At the ML-r²SCAN+rVV10 with HSE06 band edges level, a CaMoO₄ (112)/ZnSnP₂ (110) heterostructure shows a valence-band edge of CaMoO₄ above that of ZnSnP₂ of -3.61 eV. At the ML-r²SCAN+rVV10 with HSE06 band edges level, a Rb₂PtC₂ (101̄0)/hexagonal CdS (112̄0) heterostructure shows a valence-band edge of Rb₂PtC₂ above that of CdS of 2.65 eV. According to ML-r²SCAN+rVV10 with HSE06 band edges, a Ba₄Sb₂O (001)/Co₃O₄ (100) heterostructure has a valence-band edge of Ba₄Sb₂O above that of Co₃O₄ of 2.00 eV. At the ML-r²SCAN+rVV10 with HSE06 band edges level, a BaTe₃ (001)/PbZrO₃ (001) heterostructure shows a valence-band edge of BaTe₃ above that of PbZrO₃ of -0.03 eV. At the ML-r²SCAN+rVV10 with HSE06 band edges level, a CsCuO (110)/Ba₂Bi₂O₅ (100) heterostructure shows a valence-band edge of CsCuO above that of Ba₂Bi₂O₅ of 1.65 eV. According to ML-r²SCAN+rVV10 with HSE06 band edges, Pna21 ZnCl2(100) on P-3m1 Li2CeP2(0001) has a valence-band edge of ZnCl₂ above that of Li₂CeP₂ of -2.77 eV. At the ML-r²SCAN+rVV10 with HSE06 band edges level, a BaGeO₃ (001)/RbCaF₃ (100) heterostructure shows a valence-band edge of BaGeO₃ above that of RbCaF₃ of 2.10 eV. At the ML-r²SCAN+rVV10 with HSE06 band edges level, P4/nmm SnO(001) on P42/mnm SnO2(100) shows a valence-band edge of SnO above that of SnO₂ of 3.22 eV. At the ML-r²SCAN+rVV10 with HSE06 band edges level, Amm2 BaTiO3(100) on Fm-3m NaF(100) shows a valence-band edge of BaTiO₃ above that of NaF of 2.51 eV. At the ML-r²SCAN+rVV10 with HSE06 band edges level, F-43m ZnTe(110) on Pnma SrV2O6(001) shows a valence-band edge of ZnTe above that of SrV₂O₆ of 3.23 eV. According to ML-r²SCAN+rVV10 with HSE06 band edges, a Ba₃As₂O₈ (0001)/hexagonal MoTe₂ (0001) heterostructure, coincidence cell 2 has a valence-band edge of Ba₃As₂O₈ above that of MoTe₂ of -0.96 eV. At the ML-r²SCAN+rVV10 with HSE06 band edges level, a PbS (110)/In₄Te₃ (010) heterostructure shows a valence-band edge of PbS above that of In₄Te₃ of -0.43 eV.